LaMgAsS (space group I4/mcm) by ML-HSE => electronic dielectric constant 8.8
YSi2(11-20) (P6/mmm) on top of Rb2PtCl6(110) (Fm-3m) by ML-r2SCAN+rVV10 with HSE06 band edges (remark: this method failed a lab check) => n-SBH 0.49 eV